Formula, Symmetry, Functional, Result
Ag2 Hf4 Mo1, "Cmcm, #63", ML-r2SCAN, ωp 3.1 eV
Mg13 Pt4 Sc13, "C2/m, #12", ML-r2SCAN, ωp 2.1 eV
Co6 Ir1 Pt5, "P4/mmm, #123", ML-r2SCAN, ωp 5.7 eV
P6 Sc5 Ti1, "C2/m, #12", "ML-r²SCAN, from the Fermi surface", average Drude plasma frequency 3.4 eV